Properties predicted by machine learning for known or invented materials.

cobalt sulfarsenide (010) (Pca2₁) with a HoNiSb(110) (F-43m) overlayer
functional: ML-r²SCAN+rVV10
remark: this method failed a lab check
work of separation: 1.80 J m-2

barium titanate (100) (Amm2) with an IrGe(001) (Pnma) overlayer
functional: ML-r²SCAN+rVV10
remark: this method failed a lab check
work of separation: 1.34 J m-2

Fm-3m Rh(100) on F-43m GaSb(111)A
functional: ML-r²SCAN+rVV10
remark: this method failed a lab check
work of separation: 3.51 J m-2

I-4 Zr3Te(100) on P21/c TaON(100)
functional: ML-r²SCAN+rVV10
remark: this method failed a lab check
work of separation: 2.76 J m-2

Cmcm TiSi2(010) on Pmc21 InGaN2(010) [wurtzite (10-10)]
functional: ML-r²SCAN+rVV10
remark: this method failed a lab check
work of separation: 2.64 J m-2

cesium dichloroiodide (12-32) (R-3m) with a nickel disilicide (110) (Fm-3m) overlayer
functional: ML-r²SCAN+rVV10
remark: this method failed a lab check
work of separation: 0.76 J m-2

I4/mcm Ba3SiO5(001) on P21/c Ba2TiO4(10-1)
functional: ML-r²SCAN+rVV10
remark: this method failed a lab check
work of separation: 1.20 J m-2

AlInAs₂(100) (P-4m2) [zincblende (110)] with an iron disulfide (100) (Pa-3) overlayer
functional: ML-r²SCAN+rVV10
remark: this method failed a lab check
work of separation: 1.07 J m-2

copper gallium sulfide (103) (I-42d) with an iron diarsenide (010) (Pnnm) overlayer
functional: ML-r²SCAN+rVV10
remark: this method failed a lab check
work of separation: 1.02 J m-2

Co₂AlSi₂(0001) (P-3m1) with a cobalt monosilicide (110) (P2₁3) overlayer
functional: ML-r²SCAN+rVV10
remark: this method failed a lab check
work of separation: 2.96 J m-2

I4/mmm ZrAl3(001) on F-43m SiGe(110)
functional: ML-r²SCAN+rVV10
remark: this method failed a lab check
work of separation: 2.37 J m-2

Al₅C₃N(0001) (P6₃/mmc) with a magnesium(0001) (P6₃/mmc) overlayer
functional: ML-r²SCAN+rVV10
remark: this method failed a lab check
work of separation: 0.61 J m-2

I4/mcm TlSe(100) on Fm-3m SrF2(111)
functional: ML-r²SCAN+rVV10
remark: this method failed a lab check
work of separation: 0.28 J m-2

indium arsenide (110) (F-43m) with a CuAu₃(110) (Pm-3m) overlayer
functional: ML-r²SCAN+rVV10
remark: this method failed a lab check
work of separation: 1.59 J m-2

AlGa₃N₄(010) (Cm) [wurtzite (11-20)] with a boron(11-20) (R-3m) overlayer
functional: ML-r²SCAN+rVV10
remark: this method failed a lab check
work of separation: 2.76 J m-2

palladium tetrafluoride (110) (Fdd2) with a nickel monoaluminide (110) (Pm-3m) overlayer
functional: ML-r²SCAN+rVV10
remark: this method failed a lab check
work of separation: 5.04 J m-2

Fm-3m Cu(100) on Pnma YCrO3(110)
functional: ML-r²SCAN+rVV10
remark: this method failed a lab check
work of separation: 1.49 J m-2

Ir₃Si(101) (I4/mcm) with a copper(100) (Fm-3m) overlayer
functional: ML-r²SCAN+rVV10
remark: this method failed a lab check
work of separation: 3.92 J m-2

lead(II) oxide (100) (Pbcm) with an yttrium phosphide (100) (Fm-3m) overlayer
functional: ML-r²SCAN+rVV10
remark: this method failed a lab check
work of separation: 0.42 J m-2

InGaO₃(0001) (P6₃/mmc) with a cadmium sulfide (110) (F-43m) overlayer
functional: ML-r²SCAN+rVV10
remark: this method failed a lab check
work of separation: 0.74 J m-2

P21/c SrBiO3(10-1) on I-4 Cu2ZnSnSe4(100)
functional: ML-r²SCAN+rVV10
remark: this method failed a lab check
work of separation: 1.25 J m-2

molybdenum diselenide (0001) (P6₃/mmc) with a platinum(100) (Fm-3m) overlayer
functional: ML-r²SCAN+rVV10
remark: this method failed a lab check
work of separation: 1.34 J m-2

molybdenum phosphide (10-11) (P-6m2) with an yttrium fluoride (010) (Pnma) overlayer
functional: ML-r²SCAN+rVV10
remark: this method failed a lab check
work of separation: 0.69 J m-2

molybdenum diselenide (0001) (P6₃/mmc) with a niobium nitride (10-10) (P-6m2) overlayer
functional: ML-r²SCAN+rVV10
remark: this method failed a lab check
work of separation: 0.42 J m-2